According to ML-DFT-r2SCAN, the (0001) face of TiNi3 (P63/mmc) has a work function Φ of 4.94 eV.
According to ML-DFT-r2SCAN, Ba15Ca10Mg20Ga3Si2 (R3) has a formation enthalpy of -0.13 eV per atom.
According to ML-DFT-HSE06, the Cd(Ca) defect in Ca3Al2P4 (C2/c) (remark: further charges may be stable) has a (0/1-) defect level above the top of the valence band of 1.87 eV.
At the ML-r²SCAN+rVV10 level, Ga9Ag2SbAs6S4 (Cmcm) shows a r2SCAN-BTE orientationally averaged lattice thermal conductivity at 300 K in the isotopically pure limit of 2.63 W/mK.
At the ML-r²SCAN+rVV10 level, C30H16CuN6O2 (P-1) shows a predicted Eg of 1.09 eV.
At the ML-HSE06 with spin-orbit coupling level, BiLaSe (P4/nmm) shows a predicted Eg of 0.00 eV.
According to ML-DFT-HSE06, the (001) face of C28H20N4O10 (P-1) (from the bulk band edges) has an ionization energy of 6.33 eV.
According to ML-DFT-r2SCAN, the (100) face of Cs2SnGeS4 (I-4) has an ionization energy of 5.02 eV.